Properties predicted by machine learning (not simulated directly)

* MgPdCu (Imma): ML-r2SCAN width of hyperbolic range 0.00 eV
* calcium cerium selenide (Ca2CeSe3) (P-3m1, #164): ML-r²SCAN+rVV10 width of hyperbolic range 0.21 eV
* HfPSe (Pnma): ML-r2SCAN width of hyperbolic range 0.29 eV
* NbMnNiPt (Pmmm): ML-r2SCAN width of hyperbolic range 0.00 eV
* AgAuZn<sub>4</sub> (Cmmm): ML-r2SCAN width of hyperbolic range 0.00 eV
* Ag<sub>2</sub>Au<sub>9</sub>Ge (P4/mmm): ML-r2SCAN width of hyperbolic range 0.00 eV
* GaZrB4 (Pmn21): ML-r2SCAN width of hyperbolic range 0.00 eV
* Mn<sub>2</sub>In<sub>3</sub> (Cccm): ML-r2SCAN width of hyperbolic range 0.00 eV
* Nb<sub>3</sub>RhN (Cm): ML-r2SCAN width of hyperbolic range 0.00 eV
* Zr<sub>2</sub>VAuN (P4/mmm): ML-r2SCAN width of hyperbolic range 0.00 eV
* ZrAl<sub>3</sub>Mg<sub>2</sub> (P4/mmm): ML-r2SCAN width of hyperbolic range 0.00 eV
* YNi<sub>2</sub>Sn (Pmma): ML-r2SCAN width of hyperbolic range 0.00 eV
* CaCoGa<sub>2</sub> (P3m1): ML-r2SCAN width of hyperbolic range 0.01 eV
* MnCo<sub>5</sub>Ga<sub>4</sub> (P4/mmm): ML-r2SCAN width of hyperbolic range 0.00 eV
* CuMnP<sub>2</sub> (P-4m2): ML-r2SCAN width of hyperbolic range 0.00 eV
* Pt5InAl (P4/mmm): ML-r2SCAN width of hyperbolic range 0.00 eV